Machine-learning estimates, not calculations

When migration of the Ta interstitial in aluminum arsenide (AlAs) (space group F-43m) (zinc-blende, charge state 0) is calculated with ML-r2SCAN, the migration barrier is 1.81 eV.